Estimates from a network trained on simulations (not first-principles results)

ML-r²SCAN run on ordered Ba0.75Sr0.2Ca0.05(102) surface (#123) finished: surface energy γ = 0.32 J m-2